Predictions of a model fitted to DFT for possibly hypothetical materials:

[ML-r²SCAN] Ba2AlAg3Ir4O15 (P3m1): bulk modulus = 153 GPa
[ML-r2SCAN with HSE06 band edges] 4H-SiC(000-1) covered by Y (remark: this method failed a lab check): electron barrier = 2.2 eV
[ML-r²SCAN] monoclinic yttrium niobium nitride (Y₅NbN₆) (C2/m) (remark: without LO-TO splitting): highest zone-center phonon frequency = 593 cm-1
[ML-r²SCAN] amorphous Al59Si22N13Nb6 oxide (remark: a learned potential made the glass): static dielectric constant = 8